Predictions of a model fitted to DFT for known or invented materials (not first-principles results):

ML-r²SCAN+rVV10 with HSE06 band edges run on Sn2SeO (space group Pmc21), vacancy on the Se sublattice, in the growth that favours it most (remark: further charges may be stable) finished: formation energy with Fermi level at valence band top (charge +2) = 0.7 eV
ML-r²SCAN+U run on BaNiFe(PO4)2 (space group C2/c) finished: log moment slope with log volume = 0.0